Machine-learning estimates, not calculations

Q: What does ML-estimated r2SCAN+rVV10 give for Ti(0001) on YPO4(100) (zircon structure) (remark: this method failed a lab check: a work of adhesion's change between two substrates)?
A: The separation work is 1.6 J/m2.

Task: estimate the ML-estimated r2SCAN+rVV10 result for trigonal Zr₅Te₆(10-10) on top of tetragonal BaTe₂(101) (remark: this method failed a lab check: work of separation).
Answer: ideal work of separation (W_sep) 1.1 J/m2

Task: estimate the ML-estimated r2SCAN+rVV10 result for hexagonal AlB₂(10-12) on top of orthorhombic BaGeO₃(001) (remark: this method failed a lab check: work of separation).
Answer: ideal work of separation (W_sep) 1.1 J/m2

Task: estimate the ML-estimated r2SCAN+rVV10 result for tetragonal MnPd(110) on top of cubic AlAs(110) (remark: this method failed a lab check: work of separation).
Answer: ideal work of separation (W_sep) 1.9 J/m2

Q: What does ML-estimated r2SCAN+rVV10 give for fcc Au(111) on top of tetragonal CrO₂(100)?
A: The ideal work of separation (W_sep) is 1 J/m2.

Task: estimate the ML-estimated r2SCAN+rVV10 result for tetragonal Fe₂B(101) on top of cubic Tl₂PtCl₆(110) (remark: this method failed a lab check: work of separation).
Answer: ideal work of separation (W_sep) 1.1 J/m2

Task: estimate the ML-estimated r2SCAN+rVV10 result for tetragonal CaHI(001) on top of orthorhombic Sc₂Te₃(001).
Answer: ideal work of separation (W_sep) 0.2 J/m2

Q: What does ML-estimated r2SCAN+rVV10 give for CaCu5-type ThIr₅(11-21) on top of triclinic Ca₂V₂O₇(001) (remark: this method failed a lab check: work of separation)?
A: The ideal work of separation (W_sep) is 2 J/m2.

Task: estimate the ML-estimated r2SCAN+rVV10 result for Fm-3m Ni(100) on I4/mmm WSi2(110).
Answer: ideal work of separation (W_sep) 4.6 J/m2

Task: estimate the ML-estimated r2SCAN+rVV10 result for P-43m Cu3NbS4(100) on Fm-3m MgS(100).
Answer: ideal work of separation (W_sep) 0.8 J/m2

Q: What does ML-estimated r2SCAN+rVV10 give for L10 MnPt(101) on top of rock-salt NiO(100) (remark: this method failed a lab check: work of separation)?
A: The ideal work of separation (W_sep) is 1.6 J/m2.

Task: estimate the ML-estimated r2SCAN+rVV10 result for orthorhombic Cu₂SnTe₃(010) on top of cubic PdCu₃(100).
Answer: ideal work of separation (W_sep) 1.7 J/m2

Task: estimate the ML-estimated r2SCAN+rVV10 result for Fm-3m ZrC(100) on Pna21 BeSiN2(100) (remark: this method failed a lab check: work of separation).
Answer: ideal work of separation (W_sep) 1.8 J/m2

Q: What does ML-estimated r2SCAN+rVV10 give for orthorhombic YGe(001) on top of tetragonal Pb₂ZrTiO₆(110) [perovskite (100)] (remark: this method failed a lab check: work of separation)?
A: The ideal work of separation (W_sep) is 1.9 J/m2.

Q: What does ML-estimated r2SCAN+rVV10 give for rhombohedral BaTiF₆(10-10) on top of hexagonal CdSe(11-20)?
A: The ideal work of separation (W_sep) is 0.3 J/m2.

Task: estimate the ML-estimated r2SCAN+rVV10 result for Fm-3m TaC(100) on I4/mcm RbN3(101) (remark: this method failed a lab check: work of separation).
Answer: ideal work of separation (W_sep) 0.7 J/m2